Estimated by a model fitted to DFT

* GaN, silver–tantalum defect pair (Ag_{Ga}–Ta_{Ga}): ML-hybrid DFT (HSE06) binding energy of the complex (energy cost of separating the pair) for neutral pair from neutral constituents 5.02 eV
* zincblende Si₀.₅Ge₀.₅, bismuth–fluorine defect pair (Bi_{Ge}–Fᵢ), ordered alloy: ML-predicted hybrid DFT (HSE06) binding energy of the complex (energy cost of separating the pair) for neutral pair from neutral constituents 1.64 eV
* rutile SnO₂, barium–indium defect pair (Ba_{Sn}–In_{Sn}): ML-estimated hybrid DFT (HSE06) binding energy of the complex (energy cost of separating the pair) for neutral pair from neutral constituents 1.03 eV
* Si, indium–palladium defect pair (In_{Si}–Pd_{Si}): estimated hybrid DFT (HSE06) binding energy of the complex (energy cost of separating the pair) for (In_{Si}-Pd_{Si})⁰ from In_{Si}⁻ + Pd_{Si}⁺ 0.99 eV
* monoclinic HfO₂ (space group #14), copper–fluorine defect pair (Cuᵢ–Fᵢ): surrogate hybrid DFT (HSE06) binding energy of the complex (energy cost of separating the pair) for Fermi level at the host's own trapped hole's level -0.32 eV
* beta-Ga2O3 (space group C2/m), Sn on Ga's site next to interstitial Na: ML-hybrid DFT (HSE06) binding energy of the complex (energy cost of separating the pair) for (Sn_{Ga}-Naᵢ)²⁺ from Sn_{Ga}⁺ + Naᵢ⁺ -0.38 eV
* 4H-SiC, antimony–vacancy defect pair (Sb_{Si}–V_{Si}): ML-estimated hybrid DFT (HSE06) binding energy of the complex (energy cost of separating the pair) for (Sb_{Si}-V_{Si})²⁻ from Sb_{Si}⁺ + V_{Si}³⁻ 1.66 eV
* α-quartz SiO₂, arsenic–calcium defect pair (As_{O}–Ca_{Si}): ML-estimated hybrid DFT (HSE06) binding energy of the complex (energy cost of separating the pair) for (As_{O}-Ca_{Si})³⁻ from As_{O}⁻ + Ca_{Si}²⁻ -1.02 eV
* alpha-Al2O3 (space group R-3c), Ba on Al's site next to C on Al's site: ML-estimated hybrid DFT (HSE06) binding energy of the complex (energy cost of separating the pair) for (Ba_{Al}-C_{Al})⁻ from Ba_{Al}⁻ + C_{Al}⁰ 1.25 eV
* ordered Hf₀.₅Zr₀.₅O₂ (space group #7), magnesium–tungsten defect pair (Mg_{Hf}–W_{Zr}), ordered alloy: surrogate hybrid DFT (HSE06) binding energy of the complex (energy cost of separating the pair) for neutral pair from neutral constituents 5.48 eV
* hexagonal La₂O₃ (space group #164), selenium–yttrium defect pair (Se_{O}–Y_{La}): ML-hybrid DFT (HSE06) binding energy of the complex (energy cost of separating the pair) for (Se_{O}-Y_{La})⁴⁺ from Se_{O}⁴⁺ + Y_{La}⁰ 0.6 eV
* GaAs, tin–potassium defect pair (Sn_{Ga}–Kᵢ): estimated hybrid DFT (HSE06) binding energy of the complex (energy cost of separating the pair) for E_F at the VBM -0.28 eV